Surrogate-model predictions for possibly hypothetical materials (not calculations):

Task: estimate the ML-r2SCAN+rVV10 result for a (100) slab of cubic Ba8Sr6Te2RuPt2 [#225].
Answer: surface energy per unit area 0.42 J/m2

Task: estimate the ML-DFT (r2SCAN) result for a (101) slab of orthorhombic Sn2Al3 [#62].
Answer: surface energy per unit area 0.62 J/m2

Q: What does ML-r2SCAN+rVV10 give for orthorhombic LiNa2CsCl4 [#63]?
A: The effective mass of electrons is 0.44 m0.

Q: What does ML-DFT (r2SCAN) give for monoclinic Al3GaN4 [#8]?
A: The direction-averaged coefficient of linear thermal expansion (CLTE) at 300 K is 3.2 ×10⁻⁶ K⁻¹.